# Surrogate-model predictions for real and hypothetical materials (not first-principles results)

ML-r²SCAN shifted to the HSE06 gap gives gallium niobate (GaNbO$_{4}$) in #14 an estimated offset of the absorption onset above the band gap of 0.71 eV.